{"formula": "tin in titanium at 800 K", "xc": "ML-r2SCAN", "free energy of segregation to grain boundaries [eV]": -0.23}
{"formula": "Re in Ni at 550 K", "xc": "ML-r2SCAN", "free energy of segregation to grain boundaries [eV]": -0.15}
{"formula": "platinum in aluminum at 800 K", "xc": "ML-r2SCAN", "free energy of segregation to grain boundaries [eV]": -0.56}
{"formula": "copper in rhodium at 600 K", "xc": "ML-r2SCAN", "free energy of segregation to grain boundaries [eV]": -0.24}
{"formula": "chromium in iridium at 400 K", "xc": "ML-r2SCAN", "free energy of segregation to grain boundaries [eV]": -0.14}
{"formula": "cobalt in platinum at 600 K", "xc": "ML-r2SCAN", "free energy of segregation to grain boundaries [eV]": 0.05}
{"formula": "niobium in gold at 600 K", "xc": "ML-r2SCAN", "free energy of segregation to grain boundaries [eV]": -0.20}
{"formula": "As in Ru at 400 K", "xc": "ML-r2SCAN", "free energy of segregation to grain boundaries [eV]": -0.98}